{"compound": "SrDy2O4", "space_group": "Pnma", "method": "ML-HSE06", "remark": "4f levels left out", "predicted band gap [eV]": 5.29}
{"compound": "YInTe3", "space_group": "Pm", "method": "ML-r²SCAN", "mean lattice thermal conductivity with one isotope of each element at 300 K by the Boltzmann equation in r2SCAN [W/(m K)]": 1.65}
{"compound": "HoAl3GaAg", "space_group": "P-6m2", "method": "ML-r²SCAN", "formation energy [eV/atom]": -0.32}
{"compound": "Mg6MoO8", "space_group": "Pm-3", "method": "ML-HSE06", "predicted band gap [eV]": 1.91}
{"compound": "crystalline TiMg on amorphous ZrO2", "method": "ML-r²SCAN", "remark": "a learned potential made the glass; this method failed a lab check", "effective work function [eV]": 3.56}
{"compound": "Mg3HgO4", "space_group": "Pm-3m", "method": "ML-HSE06", "predicted band gap [eV]": 0.77}
{"compound": "GaPt/a-HfSiO4 gate stack, interfacial oxygen 7 nm⁻²", "method": "ML-r²SCAN", "remark": "a learned potential made the glass", "unrelaxed work of separation [J/m²]": 1.93}
{"compound": "non-crystalline (B2O3)0.285(La2O3)0.175(ZrO2)0.307(HfO2)0.234", "method": "ML-r²SCAN with HSE06's shift", "remark": "a learned potential made the glass; this method failed a lab check", "predicted Tauc gap [eV]": 5.63}
{"compound": "ZnInAsTe", "space_group": "R3m", "system": "O substitutional on As, growth conditions giving the lowest defect formation energy", "method": "ML-r²SCAN+rVV10 with HSE06 band edges", "remark": "further charges may be stable", "formation energy with Fermi level in mid gap [eV]": 1.68}
{"compound": "Ni2AlSiPS4", "space_group": "C2221", "method": "ML-r²SCAN", "predicted band gap [eV]": 0.65}
{"compound": "Nb3Ir on SiGe(110)", "method": "ML-r²SCAN", "interface energy [J/m²]": 0.61}
{"compound": "Mo3Re2Si", "space_group": "P4132", "method": "ML-r²SCAN", "plasma frequency [eV]": 2.43}
{"compound": "OsAsS", "space_group": "Pbca", "system": "(010) surface", "method": "ML-r²SCAN", "ionization potential [eV]": 5.14}
{"compound": "Au2Ga on GaN(000-1)", "method": "ML-r²SCAN with HSE06 band edges", "remark": "this method failed a lab check", "electron barrier [eV]": 1.28}
{"compound": "tetragonal HgCdTe2(001) [zincblende (100)]/tetragonal InGaAs2(100) [zincblende (110)] heterointerface", "method": "ML-r²SCAN+rVV10 with HSE06 band edges", "valence offset (film less substrate) [eV]": -0.14}
{"compound": "SnTa2O6", "space_group": "P31m", "system": "Sn on the Ta site", "method": "ML-DD-RSH-CAM", "remark": "further charges may be stable", "transition level above valence band (+1/0) [eV]": 0.81}
{"compound": "Pb4HfSn2TeO13", "space_group": "P-1", "method": "ML-r²SCAN", "shear modulus [GPa]": 72}
{"compound": "InAs/In0.4375Ga0.5625As on InP(001)", "method": "ML-HSE06 + SOC", "remark": "this method failed a lab check", "electron barrier from the first layer into the second [eV]": 0.19}
{"compound": "Sb4SeS2", "space_group": "R-3m", "system": "(02-21) surface", "method": "ML-optB88-vdW", "work function [eV]": 4.47}
{"compound": "La2MgWO6", "space_group": "R-3", "system": "(0001) surface", "method": "an ML model of the study of adsorption in HSE06+D4 (starting from r²SCAN's structures)", "adsorption energy of CO by HSE06+D4 [eV]": -1.14}
{"compound": "Li20Ti15Mn4Ge6C30", "space_group": "C2/m", "method": "ML-r²SCAN", "hole mass [m_e]": 1.12}
{"compound": "NaBaPO4", "space_group": "P3m1", "method": "ML-r²SCAN", "electron effective mass [m_e]": 0.51}
{"compound": "cubic InAs(110)/P-AuBr(001) heterointerface", "method": "ML-r²SCAN+rVV10 with HSE06 band edges", "valence offset (film less substrate) [eV]": 0.83}
{"compound": "interface of CdSe0.75Te0.25 with In0.25Al0.75As0.5Sb0.5 grown on In0.5625Al0.4375As(001)", "method": "ML-HSE06 + SOC", "remark": "this method failed a lab check", "hole barrier from the first layer into the second [eV]": -0.57}